Estimated by a model fitted to DFT

HfZrO4 [Pc], nearest-neighbour pair of Ti occupying one Hf site and an interstitial Li atom, an ordered alloy
functional: ML-estimated HSE06
energy lowering upon pairing, Ti_Hf(-2) + Li_i(+1) → Ti_Hf–Li_i(-1): 0.9 eV